Estimates from a network trained on simulations (not simulated directly):

With ML-r2SCAN+rVV10, we obtain for Sn<sub>2</sub>As [No. 62] a predicted band-gap energy of 0.0 eV.
Calculations on K<sub>2</sub>WO<sub>4</sub> [No. 62] with ML-r2SCAN+U yield a predicted band-gap energy of 5.4 eV.
Calculations on Ca<sub>2</sub>NpHfN<sub>4</sub> [No. 10] with ML-r2SCAN yield a predicted band-gap energy of 0.1 eV.
Calculations on ZrBi [No. 63] with ML-r2SCAN yield a predicted band-gap energy of 0.0 eV.
Calculations on NaLi<sub>5</sub>Si<sub>2</sub>Os<sub>4</sub>S<sub>9</sub> [No. 2] with ML-r2SCAN+rVV10 yield a predicted band-gap energy of 1.2 eV.
Calculations on LiMn3F7 [Cmcm] with ML-r2SCAN+U yield a predicted band-gap energy of 3.8 eV.
Calculations on C<sub>5</sub>H<sub>13</sub>ClN<sub>2</sub>O<sub>2</sub> [No. 4] with ML-r2SCAN+rVV10 yield a predicted band-gap energy of 5.6 eV.
With ML-r2SCAN, we obtain for Mo<sub>2</sub>NiP [No. 11] a predicted band-gap energy of 0.0 eV.
With ML-r2SCAN, we obtain for WRhPt2 [P21] a predicted band-gap energy of 0.0 eV.
With ML-r2SCAN, we obtain for Sr<sub>3</sub>Pt<sub>2</sub>Ni<sub>7</sub> [No. 65] a predicted band-gap energy of 0.0 eV.
Calculations on Sc<sub>2</sub>In<sub>5</sub>Si<sub>5</sub>PdRh [No. 123] with ML-r2SCAN yield a predicted band-gap energy of 0.0 eV.
Calculations on H<sub>3</sub>C<sub>9</sub>NF<sub>9</sub> [No. 2] with ML-r2SCAN+rVV10 yield a predicted band-gap energy of 3.1 eV.